ML estimates for known or invented materials

Calculations on tetragonal ZrHf5Ca2C3O7 [No. 121] with ML-DFT (r2SCAN) yield a bulk modulus B0 of 188 GPa.
With ML-DFT (r2SCAN), we obtain for Cu2V2GaAlC2 [P-6m2] a bulk modulus B0 of 168 GPa.
Calculations on cubic Pt7Ni [No. 225] with ML-DFT (r2SCAN) yield a bulk modulus B0 of 261 GPa.
With ML-r²SCAN+rVV10, we obtain for cubic Sc3As5O12 [No. 217] a bulk modulus B0 of 94 GPa.
With ML-DFT (r2SCAN), we obtain for SrCa2GeS4 [P31] a bulk modulus B0 of 49.1 GPa.
Calculations on hexagonal CoLiGe [No. 174] with ML-DFT (r2SCAN) yield a bulk modulus B0 of 83 GPa.
With ML-DFT (r2SCAN), we obtain for rhombohedral Al4RhNi2Tc [No. 166] a bulk modulus B0 of 189 GPa.
Calculations on NaTi2Se3 [P42/mmc] with ML-DFT (r2SCAN) yield a bulk modulus B0 of 57 GPa.
Calculations on orthorhombic Au3Pt3Mn2W [No. 40] with ML-DFT (r2SCAN) yield a bulk modulus B0 of 183 GPa.
With ML-r²SCAN+rVV10, we obtain for tetragonal AlBe3SiHN4 [No. 129] a bulk modulus B0 of 176 GPa.
Calculations on orthorhombic CaSeO3 [No. 62] with ML-r²SCAN+rVV10 yield a bulk modulus B0 of 70 GPa.
With ML-DFT (r2SCAN), we obtain for trigonal CoVSbC [No. 164] a bulk modulus B0 of 140 GPa.
Calculations on Pd2AgSe [Cmcm] with ML-DFT (r2SCAN) yield a bulk modulus B0 of 108 GPa.
With ML-DFT (r2SCAN), we obtain for RhAgZn4 [C2/m] a bulk modulus B0 of 128 GPa.
With ML-DFT (r2SCAN), we obtain for orthorhombic V2TaHfC3As [No. 74] a bulk modulus B0 of 237 GPa.
With ML-DFT (r2SCAN), we obtain for Y6NiSi2S14 [P3] a bulk modulus B0 of 72 GPa.